Sr4Ca3Cu2RuO11 [P1, triclinic], 300 K by ML-r²SCAN+U => isotopically pure lattice thermal conductivity 2.94 W/(m K)